# Approximate values from a learned model (not simulated directly)

Calculations on Ba₂Ga₄Pd₃Pt₇Au₄ [No. 129] with ML-DFT (r2SCAN) yield a plasma frequency of 3.54 eV.
With ML-DFT (r2SCAN), we obtain for Ag5Ga2 [C2/c] a plasma frequency of 6.30 eV.
Calculations on SrSn₃Zn₈ [No. 160] with ML-DFT (r2SCAN) yield a plasma frequency of 4.20 eV.
Calculations on Sr₃YSn₉O₇ [No. 162] with ML-r2SCAN+rVV10 yield a plasma frequency of 2.44 eV.
Calculations on MgZrCoRe [No. 216] with ML-DFT (r2SCAN) yield a plasma frequency of 3.39 eV.
With ML-DFT (r2SCAN), we obtain for Ir3CuBe4 [Im-3m] a plasma frequency of 6.72 eV.
Calculations on Ac₂Ni₃P [No. 69] with ML-DFT (r2SCAN) yield a plasma frequency of 2.34 eV.
With ML-DFT (r2SCAN), we obtain for CuPd₂Pa₄ [No. 12] a plasma frequency of 2.96 eV.
With ML-DFT (r2SCAN), we obtain for Ca₃Al₃Ga₂Ag₅ [No. 81] a plasma frequency of 4.42 eV.
With ML-DFT (r2SCAN), we obtain for Zr2Fe14Si6Pt7Rh [P4mm] a plasma frequency of 2.84 eV.
With ML-DFT (r2SCAN), we obtain for Zr₄Cu [No. 87] a plasma frequency of 3.59 eV.
Calculations on Ca₂Mn₂Co₃Cu₂Ge₃ [No. 115] with ML-r2SCAN, from the Fermi surface yield a mean plasma frequency of 2.66 eV.
Calculations on Sc₅MgAg₄ [No. 123] with ML-DFT (r2SCAN) yield a plasma frequency of 4.25 eV.
Calculations on Ti3SbC [Imma] with ML-DFT (r2SCAN) yield a plasma frequency of 2.52 eV.
Calculations on Fe₃Co₃SiP₂ [No. 139] with ML-DFT (r2SCAN) yield a plasma frequency of 3.04 eV.
Calculations on Ca₄Au₅Sn₃ [No. 8] with ML-DFT (r2SCAN) yield a plasma frequency of 2.87 eV.
Calculations on Ta₆CoNi₁₁Mo₄ [No. 164] with ML-DFT (r2SCAN) yield a plasma frequency of 2.30 eV.
With ML-r2SCAN+rVV10, we obtain for La6Cd2HgTe12 [Fd-3m] a plasma frequency of 0.56 eV.
Calculations on Al11Zn14Co4W [F-43m] with ML-DFT (r2SCAN) yield a plasma frequency of 2.44 eV.
Calculations on CaPt₂Sb₂ [No. 11] with ML-DFT (r2SCAN) yield a plasma frequency of 4.05 eV.
Calculations on Mg₄Ni₃Rh [No. 25] with ML-DFT (r2SCAN) yield a plasma frequency of 4.03 eV.
With ML-DFT (r2SCAN), we obtain for ordered HfSb₀.₅As₀.₅ [No. 160] a plasma frequency of 1.44 eV.
Calculations on Sc₂Mn₃O₁₀ [No. 58] with ML-r2SCAN+U yield a plasma frequency of 0.72 eV.
Calculations on Sc9Ti12Cu2Sn3Pd6 [P-62m] with ML-DFT (r2SCAN) yield a plasma frequency of 1.67 eV.